Predictions of a model fitted to DFT for real and hypothetical materials (not simulated directly)

At the ML-r2SCAN+rVV10 with HSE06 band edges level, Sr vacancy in Sr4P2Se (space group Fd-3m) (remark: further charges may be stable) shows a (-/0) thermodynamic transition level above the valence band edge of 0.85 eV.

At the ML-DD-RSH-CAM level, lithium substituting for magnesium in LiNbO3-type MgSnO₃ (remark: further charges may be stable) shows a (-/0) thermodynamic transition level above the valence band edge of 2.30 eV.